# Approximate values from a learned model

ML-r2SCAN run on Pd1 Si4(10-1) slab [C2/m, No. 12] finished: surface formation energy = 0.96 J/m2
ML-r²SCAN with HSE06 band edges run on Ba1 Nb1 O6 Sb1 [P-31c, No. 163], Ti substituting for Nb (Ti_Nb), in the growth regime where the defect forms most readily (remark: further charges may be stable) finished: ΔHf (EF = E_VBM + Eg/2) = 0.29 eV
ML-r2SCAN run on ordered Cs1.5Li0.5MoO4 [P-1, No. 2] finished: high-frequency dielectric constant ε∞ = 2.72
ML-r2SCAN run on Cs1 O12 P3 Th2 [C2/c, No. 15] finished: mh = 5.6 mₑ